Estimates for ideal, clean interfaces

[ML-predicted r2SCAN+rVV10] ZrSiS(001)/NbAs(001): ideal work of separation = 3.5 J/m^2
[ML-predicted r2SCAN+rVV10] NbGe2(10-10)/Ta4AlC3(0001): ideal work of separation = 3.8 J/m^2
[ML-predicted r2SCAN+rVV10] Fm-3m Co(100) on P63mc PbI2(0001) (remark: this method failed a lab check: work of separation): ideal work of separation = 0.8 J/m^2
[ML-predicted r2SCAN+rVV10] Ta2C(10-10)/Ti(10-10): ideal work of separation = 6.6 J/m^2
[ML-predicted r2SCAN+rVV10] HfN(100)/Fe(100): ideal work of separation = 2.7 J/m^2
[ML-predicted r2SCAN+rVV10] Fm-3m SrF2(110) on I4/mcm KN3(112): ideal work of separation = 0.6 J/m^2
[ML-predicted r2SCAN+rVV10] ZnSe(110)/TlBiS2(10-14): ideal work of separation = 0.6 J/m^2
[ML-predicted r2SCAN+rVV10] AcH2(111)/Ti2N(210): ideal work of separation = 1.8 J/m^2
[ML-predicted r2SCAN+rVV10] LaRh2(110)/TiN(100): ideal work of separation = 2.3 J/m^2
[ML-predicted r2SCAN+rVV10] I4/m Nb21S8(110) on Im-3m W(100): ideal work of separation = 5.8 J/m^2
[ML-predicted r2SCAN+rVV10] PbF2(111)/ZnSe(111)B: ideal work of separation = 0.5 J/m^2
[ML-predicted r2SCAN+rVV10] Fd-3m YNi2(110) on Pm-3m SrTl(111): ideal work of separation = 2.1 J/m^2
[ML-predicted r2SCAN+rVV10] SnTe(110)/CoSb3(110): ideal work of separation = 1.1 J/m^2
[ML-predicted r2SCAN+rVV10] Ir(001) on KCl(110) (rock salt structure) (remark: this method failed a lab check: a work of adhesion's change between two substrates): ideal work of separation = 0.7 J/m^2
[ML-predicted r2SCAN+rVV10] Fd-3m ZrMo2(110) on P4/nmm WO3(001) (remark: this method failed a lab check: work of separation): ideal work of separation = 2.5 J/m^2
[ML-predicted r2SCAN+rVV10] NiSi(011)/In(110): ideal work of separation = 1.7 J/m^2
[ML-predicted r2SCAN+rVV10] IrSi(011) (MnP type) with a TiN(001) overlayer (remark: this method has passed no lab check, and failed one on pairs that react): ideal work of separation = 2.1 J/m^2
[ML-predicted r2SCAN+rVV10] hexagonal C(0001)/ZnTiO3(0001) (remark: this method failed a lab check: work of separation): ideal work of separation = 0.4 J/m^2
[ML-predicted r2SCAN+rVV10] SrSn2As2(0001)/ZnTe(110) (remark: this method failed a lab check: work of separation): ideal work of separation = 0.3 J/m^2
[ML-predicted r2SCAN+rVV10] Ta2GaC(0001)/ZnSe(111)A (remark: this method failed a lab check: work of separation): ideal work of separation = 2.2 J/m^2
[ML-predicted r2SCAN+rVV10] NbP(001)/VN(100): ideal work of separation = 3.2 J/m^2
[ML-predicted r2SCAN+rVV10] Pd2Ge(11-21)/TaO2(101): ideal work of separation = 2 J/m^2
[ML-predicted r2SCAN+rVV10] P-4m2 InGaAs2(100) [zincblende (110)] on P21/c Ba3As14(010): ideal work of separation = 0.5 J/m^2
[ML-predicted r2SCAN+rVV10] Si-ended Mo3Si(110) (A15 type) with a Ca(111) overlayer (remark: this method has passed no lab check, and failed one on pairs that react): ideal work of separation = 2.4 J/m^2